Machine-learning estimates for possibly hypothetical materials (not first-principles results)

When non-crystalline Hf18Sb25Se57 is calculated with ML-r2SCAN+rVV10 (remark: a learned potential made the glass), the density is 6.43 g/cm³. We ran ML-r2SCAN on PbTe8Se7O32 [P1] and found that its electronic permittivity is 4.29.